Estimated by a model fitted to DFT

| Formula | Space group | System | Method | Remark | Result |
|---|---|---|---|---|---|
| wurtzite ZnO | - | Cu_Zn-P_Zn pair | surrogate HSE06 | shallow levels aren't counted | thermodynamic +1/0 level above the valence band 2.19 eV |
| bixbyite In2O3 | - | Ga_In-Mn_In complex | ML-HSE06 | shallow levels aren't counted | +1/0 charge-state transition energy above the VBM 1.52 eV |
| beta-Si3N4 | - | C on N's site next to C on Si's site | ML-predicted HSE06 | shallow levels aren't counted | +1/0 ionization level above the VBM 1.88 eV |
| theta-Al2O3 | - | S on O's site next to interstitial Fe | ML-HSE06 | shallow levels aren't counted | ε(+4/+3) above the valence band maximum 0.04 eV |
| ferroelectric orthorhombic HfO2 | - | Nb atom occupying a Hf site paired with interstitial Li | ML-predicted HSE06 | shallow levels aren't counted | -2/-3 level relative to the VBM 5.49 eV |
| 4H-SiC | - | In_Si-Sn_Si complex | estimated HSE06 | shallow levels aren't counted | position of the 0/-1 level above the VBM 0.42 eV |
| silicon | - | Ag_Si substitution next to an O_i interstitial | ML-HSE06 | shallow levels aren't counted | +1/0 level relative to the VBM 0.3 eV |
| alpha-quartz SiO2 | - | Fe on Si's site next to a vacancy of O | ML-estimated HSE06 | shallow levels aren't counted | position of the 0/-1 level above the VBM 3.91 eV |
| rutile GeO2 | - | 1NN complex of the Ge vacancy with one Sn atom in place of a host Ge atom | estimated HSE06 | shallow levels aren't counted | transition level above valence band (+2/+1) 0.06 eV |
| zinc-blende GaSb | F-43m | nearest-neighbor pair of a vacancy on the Ga site and a Cl atom occupying a Sb site | ML-predicted HSE06 | shallow levels aren't counted | location of ε(0/-1) above the valence band edge 0.18 eV |
| monoclinic ZrO2 | P21/c | nearest-neighbour pair of the Be_i defect and In substituting for Zr | ML-predicted HSE06 | shallow levels aren't counted | transition level above valence band (+2/+1) 0.17 eV |
| β-Ga2O3 | - | Ta atom occupying a Ga site beside Be on the Ga site | ML-predicted HSE06 | shallow levels aren't counted | +1/0 level relative to the VBM 3.81 eV |
| diamond | - | Be_i defect adjacent to substitutional N on the C site | ML-predicted HSE06 | shallow levels aren't counted | position of the 0/-1 level above the VBM 4.73 eV |
| fluorite CaF2 | - | nearest-neighbor pair of substitutional Y on the Ca sublattice and Se on the F site | surrogate HSE06 | shallow levels aren't counted | +4/+3 ionization level above the VBM 1.29 eV |
| InGaZnO4 | P2/m | Cd on Ga's site next to a vacancy of In, an ordered alloy | ML-HSE06 | shallow levels aren't counted | transition level above valence band (0/-1) 1.2 eV |
| alpha-GaN | - | Ga interstitial neighboring vanadium at an interstitial site | estimated HSE06 | shallow levels aren't counted | (3+/2+) CTL above the VBM 1.56 eV |
| zinc-blende InP | - | As_In-K_i complex | ML-HSE06 | shallow levels aren't counted | thermodynamic +2/+1 level above the valence band 0.35 eV |
| wurtzite AlN | P63mc | nearest-neighbor pair of Te replacing a N atom and Cd replacing an Al atom | surrogate HSE06 | shallow levels aren't counted | (+4/+3) level measured from the valence band maximum 0.19 eV |
| zinc-blende ZnS | F-43m | Al in place of one Zn atom next to C substituting for S | ML-estimated HSE06 | shallow levels aren't counted | ε(0/-1) above the valence band maximum 1.09 eV |
| HfZrO4 | Pc | Be on Hf's site next to Lu on Zr's site, an ordered alloy | estimated HSE06 | shallow levels aren't counted | -1/-3 level, VBM-referenced 1.76 eV |
| rutile SnO2 | - | Cl on the O site next to a Ti_Sn substitution | estimated HSE06 | shallow levels aren't counted | location of ε(+2/+1) above the valence band edge 0.21 eV |
| hexagonal La2O3 | - | substitutional Zn on the La site next to a single B atom replacing La | ML-predicted HSE06 | shallow levels aren't counted | +1/0 level relative to the VBM 0.98 eV |
| germanium | - | single S atom replacing Ge next to one Te atom in place of a host Ge atom | ML-HSE06 | shallow levels aren't counted | position of the +2/0 level above the VBM 0.65 eV |
| h-BN | P63/mmc | Ta on the B sublattice immediately neighbouring Mg at a site normally held by B | ML-estimated HSE06 | shallow levels aren't counted | transition level above valence band (0/-1) 4.01 eV |